# Learned estimates of DFT results for materials that may not exist

- monoclinic ordered Sr1.75Ca0.25Si in Pc, at 300 K: ML-r2SCAN k_L (no isotope scattering) 0.9 W/m-K
- tetragonal ordered Mg0.5Cd0.5SnAs2 in I-4, In dopant on a Sn site (In_Sn): ML-r²SCAN+rVV10 with HSE06 band edges (remark: further charges may be stable) ε(+/0) − E_v 0.0 eV
- 4H-SiC with a LuScO3 overlayer: ML-r²SCAN with hybrid band edges (remark: a learned potential made the glass; this method failed a lab check) ΔE_c (insulator relative to the semiconductor) 0.4 eV
- Ti3AlC2(0001) (P63/mmc)/Ca2Sn(100) (Pnma): ML-r²SCAN+rVV10 (remark: this method failed a lab check) work per unit area to separate the interface into two free surfaces 1.7 J/m2
- Rb2PbI6 in P-31m: ML-r2SCAN hole effective mass 1.9 mₑ
- ZrO2/Ga3Ir interface: ML-r2SCAN (remark: a learned potential made the glass) work of adhesion W_ad for rigid separation 1.0 J/m2
- Sn(SeO3)2 in P21/c, F on O's site: ML-DD-RSH-CAM (remark: further charges may be stable) ε(+/0) − E_v 3.5 eV
- Nb0.56Ta0.44O2.5 glass: ML-r²SCAN+rVV10 (remark: a learned potential made the glass) ΔE_form -2.9 eV/atom
- V5Fe4Ru in Pmmm, neutral Fe vacancy, Fe-rich: ML-r2SCAN ΔE_f 1.9 eV
- AuAl2 on SiGe(110): ML-r2SCAN energy per unit interface area 1.0 J/m2
- Co2Al2Si3 in C2/m: ML-r²SCAN, from the Fermi surface average plasma frequency 4.1 eV
- monoclinic RhNbS4 in C2/m: ML-r2SCAN hole effective mass 0.9 mₑ
- trigonal PrRhS3 in P3121, at 300 K: ML-r²SCAN+rVV10 k_L (no isotope scattering) 4 W/m-K
- tetragonal CuIn3Sb2Te2 in P-4m2, (001) surface: ML-r2SCAN E_surf 0.2 J/m2
- Si0.5Ge0.5/Si0.28125Ge0.71875 on Ge(001): ML-HSE06 + spin-orbit coupling (remark: this method failed a lab check) band offset VBM(first layer) − VBM(second layer) -0.1 eV
- Ta(100) (Im-3m)/CuPN2(101) (I-42d) interface: ML-r²SCAN+rVV10 with HSE06 band edges (remark: this method failed a lab check) Schottky barrier to the conduction band 1.8 eV
- orthorhombic RbAg2Au3 in Cmmm, (111) surface: ML-r2SCAN E_surf 0.7 J/m2
- FePbF4 in P-1, (100) surface, from the bulk band edges: ML-r²SCAN+U ionization potential (IP) 5.0 eV
- monoclinic AgC5O3NH4S in C2: ML-HSE06 estimated bandgap energy 3.7 eV
- AlN/In0.125Al0.1875Ga0.6875N on GaN(10−10): ML-HSE06 + spin-orbit coupling (remark: this method failed a lab check) band offset VBM(first layer) − VBM(second layer) -0.6 eV
- trigonal CW2O8 in P-3m1: ML-r²SCAN+rVV10 (remark: without LO-TO splitting) maximum zone-center phonon frequency (no LO-TO splitting) 1446 cm-1
- In0.5625Ga0.4375P0.9375Sb0.0625/ZnSe on GaAs(001): ML-HSE06 + spin-orbit coupling (remark: this method failed a lab check) band offset CBM(second layer) − CBM(first layer) 0.1 eV
- rhombohedral Fr2YSb4O12F in R-3: ML-HSEsol estimated bandgap energy 4.1 eV
- BaNiRhZn in R3m: ML-r2SCAN shear modulus G 24 GPa
- amorphous Zn71Sn15W14 oxide: ML-r²SCAN+rVV10 (remark: a learned potential made the glass) Young's modulus (Y) 90 GPa
- amorphous Ge25Sc12As44Se19: an ML model of a learned potential density ρ 4.5 g cm⁻³
- Cmcm FeAl6(100) on C2/c Y2SiO5(10-1): ML-r²SCAN+rVV10 (remark: this method failed a lab check) work per unit area to separate the interface into two free surfaces 1.2 J/m2
- SrLa2Se2F4 in I4/mmm, at 300 K: ML-r2SCAN k_L (no isotope scattering) 4 W/m-K
- Pt3Sn(111)/Ti-terminated Ti2AlC(0001) stack: ML-r²SCAN+rVV10 (remark: this method failed a lab check) reversible work per unit area to separate the interface into two free surfaces 5.1 J/m2
- cubic Al3W5N12 in Ia-3d, (100) surface: an ML model of the study of adsorption in HSE06 (starting from r²SCAN+rVV10's structures) adsorption energy E_ads of CO calculated with the HSE06 hybrid functional -1.4 eV
- tetragonal Na2Cu4Y2S5 in I4/mmm: ML-PBEsol estimated bandgap energy 0.0 eV
- orthorhombic Nb4W2AlBi in Pmmm: ML-HSE06 estimated bandgap energy 0.0 eV